These calculated values have been blurred a little, so none is exact

4H-SiC, C interstitial with an extra C atom between lattice sites as its nearest neighbour by approximate HSE06 => position of the +1/0 level above the VBM 0.87 eV
monoclinic HfO2 (P21/c), nearest-neighbor pair of an oxygen interstitial and a sulfur atom occupying an oxygen site by approximate HSE06 (remark: S_O–O_i(+6) has rearranged away from the named sites; S_O–O_i(+6) may not be converged; S_O–O_i(+4) has rearranged away from the named sites) => +6/+4 level, VBM-referenced 0.73 eV